These calculated values have been blurred a little, so none is exact

Calculations on the Cl_O-Al_Zn complex in ZnO with approximate hybrid DFT (HSE06) yield a binding energy for Fermi level at the conduction band minimum (> 0 is attractive) of -0.69 eV.